formula & symmetry & system & functional & Γ_4ph as a percentage of Γ_total for heat-carrying phonons \\
\hline
NpCuO2 & P21/m & at 300 K & ML-r²SCAN+rVV10 & 13 \\
tetragonal Zn2SiS4 & #121 & at 300 K & ML-r²SCAN+rVV10 & 9 \\
monoclinic W2KScO8 & #13 & at 300 K & ML-r²SCAN & 8 \\
K2Mn3(HPO3)4 & R-3m & at 300 K & ML-r²SCAN+U & 18 \\
orthorhombic K2MoO6Se & #62 & at 300 K & ML-r²SCAN & 20 \\
monoclinic V2Sr2O7 & #14 & at 300 K & ML-r²SCAN & 19 \\
monoclinic Th2PbRb2Te6 & #12 & at 300 K & ML-r²SCAN+rVV10 & 10 \\
monoclinic GeSSe & #12 & at 300 K & ML-r²SCAN+rVV10 & 15 \\
triclinic CaGe2O5 & - & at 300 K & ML-r²SCAN & 6 \\
GdCu2S4 & C2/c & at 300 K & ML-r²SCAN & 5.0 \\
triclinic SrSbF7 & #2 & at 300 K & ML-r²SCAN & 26 \\
triclinic In3MgSr5TeP7 & #2 & at 300 K & ML-r²SCAN & 8 \\
cubic Tl2GeF6 & #225 & at 300 K & ML-r²SCAN & 35 \\
Cd2BiTaO6 & R3 & at 300 K & ML-r²SCAN & 16 \\
Gd2Sc2US3O18 & P-1 & at 300 K & ML-r²SCAN+U & 19 \\
rhombohedral NiGeO3 & #167 & at 300 K & ML-r²SCAN+U & 2.9 \\